A fitted model's guesses for real and hypothetical materials

Crystal	Symmetry	System	Method	Result
BaMgSn2Se6	No. 1	at 300 K	ML-r²SCAN	k_L (no isotope scattering) 0.49 W m⁻¹ K⁻¹
Be2Ti3O8	No. 12	at 300 K	ML-r²SCAN	k_L (no isotope scattering) 7.6 W m⁻¹ K⁻¹
Li2Ag4Sb2SeS7	No. 136	-	ML-r²SCAN	r2SCAN-BTE orientationally averaged lattice thermal conductivity at 300 K in the isotopically pure limit 0.53 W m⁻¹ K⁻¹
Sc4C3	No. 220	-	ML-r²SCAN	r2SCAN-BTE orientationally averaged lattice thermal conductivity at 300 K in the isotopically pure limit 11.2 W m⁻¹ K⁻¹
Co3GaSnS2	No. 166	at 300 K	ML-r²SCAN	k_L (no isotope scattering) 5.7 W m⁻¹ K⁻¹
Cs2Sn(BrO3)6	No. 148	at 300 K	ML-r²SCAN	k_L (no isotope scattering) 0.85 W m⁻¹ K⁻¹
Ga2Se5	No. 58	at 300 K	ML-r²SCAN	k_L (no isotope scattering) 3.12 W m⁻¹ K⁻¹
Ca2CdZnSe4	I-42m	-	ML-r²SCAN	r2SCAN-BTE orientationally averaged lattice thermal conductivity at 300 K in the isotopically pure limit 2.13 W m⁻¹ K⁻¹
LaY3Ti2Mn2S12	No. 2	at 300 K	ML-r²SCAN	k_L (no isotope scattering) 1.21 W m⁻¹ K⁻¹
Al2SnO5	No. 10	-	ML-r²SCAN	r2SCAN-BTE orientationally averaged lattice thermal conductivity at 300 K in the isotopically pure limit 16.5 W m⁻¹ K⁻¹
BeGa2GeN4	No. 121	-	ML-r²SCAN	r2SCAN-BTE orientationally averaged lattice thermal conductivity at 300 K in the isotopically pure limit 89 W m⁻¹ K⁻¹
Ra2OS	Pmmn	-	ML-r²SCAN	r2SCAN-BTE orientationally averaged lattice thermal conductivity at 300 K in the isotopically pure limit 1.99 W m⁻¹ K⁻¹
NiCO3·5H2O	No. 1	at 300 K	ML-r²SCAN	k_L (no isotope scattering) 2.55 W m⁻¹ K⁻¹
Li2SnPbSe4	No. 2	at 300 K	ML-r²SCAN	k_L (no isotope scattering) 0.68 W m⁻¹ K⁻¹
HgMg2SeS2	No. 36	-	ML-r2SCAN+rVV10	r2SCAN-BTE orientationally averaged lattice thermal conductivity at 300 K in the isotopically pure limit 1.71 W m⁻¹ K⁻¹
SrSn4O9	No. 150	at 300 K	ML-r²SCAN	k_L (no isotope scattering) 1.80 W m⁻¹ K⁻¹